Surrogate-model predictions

| Crystal | Method | Work of separation [J/m²] |
|---|---|---|
| hexagonal ScB2(11-20) on hexagonal TaB2(10-11) | ML-estimated r²SCAN+rVV10 | 2.97 |